Estimates for ideal, clean interfaces

* VP(10-10) covered by CuSe2(101): ML-estimated r2SCAN+rVV10 interfacial work of separation 2 J m⁻²
* ThIr5(10-10) covered by ZrSi(010): ML-estimated r2SCAN+rVV10 interfacial work of separation 4.17 J m⁻²
* CuAlS2(110) covered by NdAlO3(10-14): ML-estimated r2SCAN+rVV10 interfacial work of separation 1.07 J m⁻²
* cubic C(111) covered by Os(0001): ML-estimated r2SCAN+rVV10 (remark: this method failed a lab check: work of separation) interfacial work of separation 5.57 J m⁻²